GaSb₃Sr₃ (#64), Sr interstitial, under the most favorable growth conditions for the defect
functional: ML-r²SCAN+rVV10 with HSE06 band edges
remark: further charges may be stable
formation energy with Fermi level in mid gap: 2.57 eV

AgAl₄Cr₂Y₃ (101̄2) (#187)
functional: ML-DFT (r2SCAN)
surface energy: 1.37 J/m²

CoLiO₅P (#62)
functional: ML-r²SCAN+U and HSE06
static dielectric constant: 11.2

ordered Hg₀.₂Mg₀.₈Te (310) (#119)
functional: ML-r²SCAN+rVV10
ionization energy: 5.74 eV

YTaO4 (P21212), (101) surface, from the bulk band edges
functional: ML-DFT (r2SCAN)
ionization energy: 6.56 eV

a-Ge₀.₈₆Zn₀.₁₄Ox
functional: ML-r²SCAN+rVV10
remark: a learned potential made the glass
Young's modulus: 48.0 GPa

AlCd/Al₂O₃ interface, with 4.5 O/nm² at the interface
functional: ML-DFT (r2SCAN)
remark: a learned potential made the glass; this method failed a lab check
effective work function: 3.95 eV

Mo(110) on Al2SiO5(101) (andalusite structure)
functional: ML-r²SCAN+rVV10 with HSE06 band edges
electron barrier: 2.56 eV

La₃N₈PaSr₄ (#166)
functional: ML-DFT (r2SCAN)
plasma frequency: 1.74 eV

AgHgTh₄ (#97)
functional: ML-r²SCAN+rVV10
formation energy: -0.12 eV per atom

BeCrS₇Y₃ (#173), S vacancy defect
functional: ML-hybrid DFT (HSE06)
remark: further charges may be stable
transition level above valence band (+1/0): 1.79 eV

C₁₃H₁₃NO₄ (#2), Cu interstitial, under the most favorable growth conditions for the defect
functional: ML-r²SCAN with HSE06 band edges
remark: further charges may be stable
formation energy with Fermi level in mid gap: 1.69 eV

MgGeTeO6 (P321)
functional: ML-r²SCAN+U and PBEsol+U
electronic permittivity: 3.74

CaScNi4As4 (P4/mmm)
functional: ML-DFT (r2SCAN)
predicted band gap: 0.00 eV

monolayer ZrNCl on HfN(100)
functional: ML-r²SCAN+rVV10 with HSE06 band edges
remark: this method failed a lab check
electron barrier: -0.25 eV

Zr3Al3Ga3Pd8Au4 (P2/m)
functional: ML-DFT (r2SCAN)
bulk modulus: 154 GPa